Estimates for ideal, clean interfaces

In(101) deposited on B-terminated aluminium diboride-structured YB2(0001) | ML-r2SCAN+rVV10 (remark: this method has passed no lab check, and failed one on pairs that react) | work of separation: 2.4 J/m²